Estimated by a model fitted to DFT

When P-3m1 Zr5Te6(11-20) deposited on Fm-3m PbS(111) is calculated with surrogate r²SCAN+rVV10 (remark: this method failed a lab check: work of separation), the W_sep is 0.8 J/m². When MgAl2O4(001) covered by Pt(001) is calculated with surrogate r²SCAN+rVV10 (remark: this method failed a lab check: a work of adhesion's change between two substrates), the W_sep is 1.1 J/m². We ran surrogate r²SCAN+rVV10 on P42/nmc Nb4O5(201) deposited on Fm-3m Yb(111) and found that its W_sep is 1.9 J/m². We ran surrogate r²SCAN+rVV10 on Ta-terminated tungsten carbide-structured TaN(0001) covered by Ca(111) (remark: this method has passed no lab check, and failed one on pairs that react) and found that its W_sep is 2.6 J/m².